Predictions of a model fitted to DFT for known or invented materials (not calculations).

At the ML-r²SCAN level, the point defect V_O (q = 0) in cubic NiMg3O4 in #221 shows a vacancy-induced change in total magnetic moment of -0.010 Bohr magnetons.